Machine-learning estimates, not calculations

{"compound": "anatase TiO2", "system": "missing O atom beside In on the Ti site", "method": "ML-HSE06", "binding energy (positive if they attract) (Fermi level at mid-gap) [eV]": 0.3}
{"compound": "beta-Ga2O3", "system": "complex of the In_Ga substitutional defect and the Nb-on-Ga substitution at nearest-neighbour separation", "method": "surrogate HSE06", "energy released by the reaction In_Ga(0) + Nb_Ga(+1) → In_Ga–Nb_Ga(+1) [eV]": 0.03}
{"compound": "3C-SiC", "system": "O on Si's site next to Sb on C's site", "method": "ML-HSE06", "binding energy evaluated at the valence band's top [eV]": 0.37}
{"compound": "wurtzite GaN", "system": "complex of hafnium in place of one gallium atom and an extra, interstitial manganese atom", "method": "ML-predicted HSE06", "binding energy of the +1 complex [eV]": 0.27}
{"compound": "monoclinic HfO2", "space_group": "P21/c", "system": "nearest-neighbour pair of the N_O substitutional defect and one Sc atom in place of a host Hf atom", "method": "estimated HSE06", "binding energy of the neutral pair [eV]": 1.64}
{"compound": "monoclinic ZrO2", "space_group": "P21/c", "system": "nearest-neighbor pair of interstitial O and a Sr_Zr substitution", "method": "surrogate HSE06", "fixed-charge binding energy (q = 0) [eV]": 1.5}
{"compound": "hafnon, HfSiO4", "system": "nearest-neighbor pair of antimony replacing a hafnium atom and nitrogen on the oxygen site", "method": "ML-HSE06", "complex binding energy for total charge -3 [eV]": -0.63}
{"compound": "diamond cubic Si", "space_group": "Fd-3m", "system": "interstitial Mn immediately neighbouring the Cl-on-Si substitution", "method": "estimated HSE06", "remark": "shallow levels aren't counted", "+1/0 ionization level above the VBM [eV]": 0.76}
{"compound": "α-quartz SiO2", "system": "Cd_Si-V_Si complex", "method": "estimated HSE06", "binding energy (positive if they attract) (Cd_Si(+1) + v_Si(0) + h⁺ → Cd_Si–v_Si(+2)) [eV]": 3.71}
{"compound": "wurtzite ZnO", "system": "B_Zn-K_i complex", "method": "ML-predicted HSE06", "complex binding energy for total charge +2 [eV]": -0.23}
{"compound": "cubic Y2O3", "space_group": "Ia-3", "system": "As at an Y site paired with a Ca atom occupying an Y site", "method": "ML-estimated HSE06", "neutral-state association energy [eV]": 2.22}
{"compound": "zircon, ZrSiO4", "system": "single Zn atom replacing Zr immediately neighbouring interstitial F", "method": "estimated HSE06", "remark": "shallow levels aren't counted", "thermodynamic charge transition level (0/-1) from the valence band [eV]": 0.86}
{"compound": "HfZrO4", "space_group": "Pc", "system": "substitutional N on the O sublattice beside a K_Hf substitution, an ordered alloy", "method": "ML-predicted HSE06", "energy released by the reaction K_Hf(-1) + N_O(+2) → K_Hf–N_O(+1) [eV]": 3.09}
{"compound": "bulk 2H-WSe2", "system": "complex of a single F atom replacing Se and P substituting for Se at nearest-neighbour separation", "method": "estimated HSE06", "energy lowering upon pairing, F_Se(0) + P_Se(-1) → F_Se–P_Se(-1) [eV]": 0.18}
{"compound": "diamond", "system": "Mg_C-Cr_i complex", "method": "ML-HSE06", "equilibrium binding energy at mid-gap [eV]": 5.07}
{"compound": "h-BN", "system": "complex of Si at a site normally held by N and a single Mn atom replacing B at nearest-neighbour separation", "method": "ML-predicted HSE06", "remark": "shallow levels aren't counted", "+3/+2 charge-state transition energy above the VBM [eV]": 0.26}